- pyroxene-type BiGaO₃(010)/tetragonal TeO₂(110) junction: ML-r2SCAN+rVV10 with HSE06 band edges hole barrier from the film into the substrate 0.2 eV
- F-43m GaAs(110) on I4/mmm Dy2O2Te(103): ML-r2SCAN+rVV10 with HSE06 band edges (remark: 4f levels left out) hole barrier from the film into the substrate 0.3 eV
- tetragonal HgCdTe₂(100) [zincblende (110)]/cubic Si(110) junction: ML-r2SCAN+rVV10 with HSE06 band edges hole barrier from the film into the substrate -0.3 eV
- P-3m1 HfSe2(0001) on R-3m NiCl2(0001): ML-r2SCAN+rVV10 with HSE06 band edges hole barrier from the film into the substrate 2.3 eV